Source of all values: a machine-learned model estimating the named method's output, not calculations or measurements. Some random noise has been added.

Modelling Cu(111)/ZrO2-terminated BaZrO₃(001) with 12.3 atoms/nm² of hydrogen between film and substrate (remark: this method failed a lab check: a work of adhesion's change between two substrates) with ML-predicted r²SCAN+rVV10, one finds that the work of separation is about 0.8 J m-2.
Here the relaxed separation energy per unit area for the interface between La(111) and Ti₂N(101) containing an amount of zirconium equivalent to 1.11 ML (remark: this method has passed no lab check, and failed one on pairs that react) is given by ML-predicted r²SCAN+rVV10 as 2.4 J m-2.
ML-predicted HSE puts the binding energy (positive if they attract) (between neutral defects) for a Fe–Se defect pair (Fe_i–Se_O) in o-HfO2 (Pca21) at 0.8 eV.
For the E<sub>bind</sub> for neutral pair from neutral constituents (energy cost of separating the pair) of interstitial Sc neighboring interstitial Ag in diamond cubic Si, ML-predicted HSE yields about 0.9 eV.
The ML-predicted HSE functional places the complex binding energy (neutral defects, positive means attraction) for a silicon–bismuth defect pair (Si_Hf–Bi_O) in m-HfO2 at 2.45 eV.
For a N-for-Si substitution paired with a vanadium-for-Ge substitution in zinc blende SiGe (atomically ordered alloy), we find the ML-predicted HSE binding energy (positive if they attract) (between neutral defects) to be 2.09 eV.
According to ML-predicted HSE, the binding energy of the complex (neutral pair from neutral constituents, positive if bound) for a Br–Zn defect pair (Br_Si–Zn_i) in zinc-blende SiGe (alloy with ordered site occupancy) equals 2.5 eV.
For a Li-for-Cu substitution complexed with a Ti-for-Cu substitution in cuprite (cuprous oxide), we find the ML-predicted HSE binding energy of the complex (neutral pair from neutral constituents, positive if bound) to be about 1.1 eV.
In the case of Ir(111) on Al-terminated Ti₃AlC₂(0001) with carbon impurities at 1.4e15 cm⁻² where the two meet (remark: not checked against measurements), the interfacial work of separation from ML-predicted r²SCAN is 1.6 J m-2.
In the ML-predicted r²SCAN description of a single nitrogen interstitial at the interface of SiGe(110) with an overlayer of Co (remark: an idealized interface), the interfacial dopant segregation energy is about -1.1 eV.
We consider an interstitial copper atom at the plane of contact between NiSi and SiGe(110) (remark: an idealized interface), for which the ML-predicted r²SCAN minimum segregation energy (interface minus semiconductor interior, at the most favourable site) is about -2.0 eV.
The separation energy per unit area (after relaxation, impurity kept on the side that minimizes the energy) for W(110) on B-terminated Mo₂B(001) with chromium at a coverage of 0.44 ML between them (remark: this method has passed no lab check, and failed one on pairs that react), according to ML-predicted r²SCAN+rVV10, is 4.6 J m-2.
When the interface between Ag(111) and LaInO₃(010) containing oxygen at a coverage of 0.61 ML (remark: this method failed a lab check: a work of adhesion's change between two substrates) is treated with ML-predicted r²SCAN+rVV10, the work of separation is 1.80 J m-2.
We report the ML-predicted HSE pair binding energy (positive means attraction) for neutral pair from neutral constituents for the complex formed by the N vacancy and vanadium incorporated on the B sublattice in c-BN as about 3.57 eV.
In ML-predicted r²SCAN, the relaxed separation energy per unit area associated with the Au(001)/MgO(001) boundary decorated with 2/3 ML of chlorine (remark: not checked against measurements) is about 0.5 J m-2.
When one sulfur atom in an interstitial position at an interface site in the VN/Si(001) stack (remark: an idealized interface) is treated with ML-predicted r²SCAN, the segregation energy (energy change on moving the dopant from inside the semiconductor to its most stable interface site) is -1.27 eV.
Going by ML-predicted HSE, the E_bind (neutral defects, energy released on pairing) for a Fe–Mo defect pair (Fe(Si)–Moᵢ) in diamond cubic Si (Fd3̄m) should be 2.38 eV.
In the case of Rh(111) bonded to Si-terminated La₂SiO₅(010) with 4.8e14 atoms/cm² of oxygen in between (remark: this method failed a lab check: a work of adhesion's change between two substrates), the work of separation (relaxed, with the impurity staying on whichever surface gives the lower energy) from ML-predicted r²SCAN+rVV10 is 1.2 J m-2.
